Estimates from a network trained on simulations for real and hypothetical materials (not first-principles results):

[ML-DFT-HSE06] triclinic Ca2La2O5 (0 1 0) in P-1, No. 2, from the bulk band edges: ionization potential (IP) = 4.95 eV
[ML-r2SCAN+rVV10] Ca2SrSb2 in Cmc21, (010) surface, from the bulk band edges: ionization potential (IP) = 3.34 eV
[ML-r2SCAN+rVV10] tetragonal ordered CdTe0.5Se0.5 (1 1 0) in I-42d, No. 122, from the bulk band edges: ionization potential (IP) = 5.73 eV
[ML-DFT-r2SCAN] ThMo2O8 in C2/c, (001) surface, from the bulk band edges: ionization potential (IP) = 8.32 eV
[ML-DFT-HSE06] orthorhombic copper zinc germanium selenide (Cu2ZnGeSe4) in Pmn21, No. 31, (1 1 0) surface plane, from the bulk band edges: ionization potential (IP) = 5.30 eV
[ML-DFT-HSE06] emplectite BiCuS2 (0 1 1), from the bulk band edges: ionization potential (IP) = 5.15 eV
[ML-DFT-HSE06] monoclinic NiAsP (1 0 0) in Cc, No. 9, from the bulk band edges: ionization potential (IP) = 5.40 eV
[ML-DFT-r2SCAN] monoclinic Ga2H4C9Se3S4 (0 1 1) in P21, No. 4, from the bulk band edges: ionization potential (IP) = 5.65 eV